* BiNTi3 (space group Cmm2, No. 35): ML-r2SCAN C11 197 GPa
* Ge2NiS14Y6 (space group P3, No. 143): ML-r2SCAN C11 118 GPa